About these data: all values are estimated by a machine-learned model of the named method and are neither calculated nor measured. Some random noise has been added.

System: a dopant-vacancy complex of composition Be2C2V in germanium; functional: ML-HSE06; overall cluster binding energy (all species neutral, positive when more stable than the fully separated parts): 1.73 eV.
Density functional theory with ML-HSE06 puts the neutral-pair binding energy for substitutional Ba on the Si site paired with the W-on-Si substitution at nearest-neighbour distance in SiGe at 1.1 eV.
In this work, the neutral-state binding energy for SiGe, ordered as zinc blende (the real alloy is random) containing the Li interstitial and substitutional Zn on the Si site as nearest neighbours at the ML-HSE06 level is 1.81 eV.
ML-HSE06 predicts the interstitial trapping energy for the Na interstitial added to a vacancy with one Bi on neighbouring lattice sites in silicon (remark: all defects neutral) to be 1.8 eV.
For reference, the ML-HSE06 pairing energy (isolated neutral defects minus neutral pair, positive if bound) for a single Mg atom replacing Ge paired with the Pd-on-Si substitution at nearest-neighbour distance in SiGe is 2.11 eV.
For reference, the ML-HSE06 stepwise interstitial binding energy for a single Mn interstitial bound to the Bi2V cluster in Ge (Fd-3m) (remark: all defects neutral) is 1.87 eV.
Method: ML-HSE06; property: interstitial trapping energy (energy before capture minus energy after, neutral charge states throughout); structure: an interstitial B atom attached to a single B4V defect in silicon; value: 4.03 eV.
In ML-HSE06, the pair dissociation energy (energy needed to split the neutral pair into isolated neutral defects) associated with Si containing Sc on a host lattice site and an interstitial Ti atom as nearest neighbours is 1.9 eV.
In this work, the binding energy (energy released when two neutral defects form a neutral pair) for a defect pair in Ge (Fd-3m) with an interstitial Al atom next to an extra Na atom between lattice sites at the ML-HSE06 level is 1.2 eV.
This section concerns a vacancy decorated with one Si and one Sb on adjacent substitutional sites in germanium (remark: all defects neutral), whose total vacancy-dopant binding energy in ML-HSE06 is about 1.2 eV.
With exchange and correlation described by ML-HSE06, the binding energy (energy released when two neutral defects form a neutral pair) for the defect formed when a single Si vacancy captures interstitial Ni in SiGe, ordered as zinc blende (the real alloy is random) is 2.9 eV.
Going by ML-HSE06, the defect-pair binding energy (all species neutral, positive for attraction) for the B-on-Si substitution and Cr on the Ge sublattice on neighbouring sites in SiGe, ordered as zinc blende (the real alloy is random) should be 0.8 eV.
Based on ML-HSE06, the interstitial binding energy (relative to the existing neutral cluster and a distant neutral interstitial, positive if bound) for Pt at an interstitial site attached to a vacancy with three Sb on neighbouring lattice sites in Si (Fd-3m) is estimated at 2.4 eV.
For an extra Sc atom between lattice sites bound to a vacancy decorated with two Ga on adjacent substitutional sites in silicon (remark: all defects neutral), we find the ML-HSE06 stepwise interstitial binding energy to be about 1.93 eV.
The ML-HSE06 functional places the complex binding energy (sum of the two neutral formation energies minus that of the neutral pair) for a pair of adjacent defects in Ge (Fd-3m) comprising Ca on the Ge sublattice and one Cl atom in place of a host Ge atom at 3.2 eV.
The ML-HSE06 functional places the pair stabilization energy (energy saved by combining two neutral defects into a neutral complex) for Cr substituting for Si and As occupying one Ge site in adjacent positions in the SiGe (F-43m) lattice at 1.9 eV.
